Calculated results with some random noise added

| Compound | Case | Theory | Result |
|---|---|---|---|
| α-Al2O3 | nearest-neighbour configuration of the Zn-on-Al substitution and the Zn_Al substitutional defect | approximate HSE06 | defect-pair binding energy for Zn_Al(-1) + Zn_Al(0) → Zn_Al–Zn_Al(-1) 0.17 eV |
| monoclinic HfO2 | complex of Si on the Hf site and an O atom at an interstitial site | approximate HSE06 | fixed-charge binding energy for Si_Hf(0) + O_i(+1) → Si_Hf–O_i(+1) 1.53 eV |
| 4H-SiC | V_C defect as a nearest neighbour of the P-on-Si substitution | approximate HSE06 | Fermi-level-dependent binding energy at the valence band's top -1.29 eV |